Estimates for ideal, clean interfaces

Calculations on Im-3m Na (100)/P63/mcm Zr5Ge3 (10-10) with ML-predicted r2SCAN+rVV10 yield a W_sep of 1.12 J m-2.

With ML-predicted r2SCAN+rVV10, we obtain for Fm-3m ScB12 (100)/Pm-3m HoMg (100) a W_sep of 4.18 J m-2.

Calculations on Pm-3m ScPt3 (111)/Pmmn RuB2 (001) with ML-predicted r2SCAN+rVV10 yield a W_sep of 3.69 J m-2.

With ML-predicted r2SCAN+rVV10, we obtain for Pm-3m TmIn3 (111)/P63/mmc Os (10-11) a W_sep of 3.68 J m-2.

With ML-predicted r2SCAN+rVV10, we obtain for P-62m Pd2Si (10-10)/R-3m SrNiF6 (10-10) (remark: this method failed a lab check: work of separation) a W_sep of 2.56 J m-2.

With ML-predicted r2SCAN+rVV10, we obtain for P4/nmm AgLaOS (001)/P63/mmc WSe2 (0001) a W_sep of 0.75 J m-2.

Calculations on an Y (0001)/cubic perovskite-type KMgF3 (110) stack with ML-predicted r2SCAN+rVV10 (remark: this method failed a lab check: a work of adhesion's change between two substrates) yield a W_sep of 0.9 J m-2.

With ML-predicted r2SCAN+rVV10, we obtain for P63/mmc Hf (0001)/R-3m Bi2Se3 (0001) (remark: this method failed a lab check: work of separation) a W_sep of 2.63 J m-2.

Calculations on F-43m SiC (100)/P-4m2 AlInP2 (001) [zincblende (100)] with ML-predicted r2SCAN+rVV10 yield a W_sep of 2.22 J m-2.

With ML-predicted r2SCAN+rVV10, we obtain for Im-3m Fe (110)/P63/mmc ZrNi3 (10-11) a W_sep of 4.25 J m-2.

Calculations on Fm-3m ZrO2(111) on P-3m1 BaMg2Sb2(0001) with ML-predicted r2SCAN+rVV10 yield a W_sep of 0.81 J m-2.

With ML-predicted r2SCAN+rVV10, we obtain for Fm-3m Yb(111) on Pnma PtSi(011) a W_sep of 2.88 J m-2.

With ML-predicted r2SCAN+rVV10, we obtain for Fm-3m YB12 (111)/P63/mmc Mg (0001) a W_sep of 4.1 J m-2.

Calculations on R-3m BaTiF6 (10-10)/I-42d CaGeN2 (110) with ML-predicted r2SCAN+rVV10 yield a W_sep of 1.05 J m-2.

Calculations on Pm-3m YZn (100)/P42/mnm ZnF2 (100) with ML-predicted r2SCAN+rVV10 (remark: this method failed a lab check: work of separation) yield a W_sep of 2.8 J m-2.

Calculations on Fm-3m ThN (100)/P213 PtAl (100) with ML-predicted r2SCAN+rVV10 yield a W_sep of 2.41 J m-2.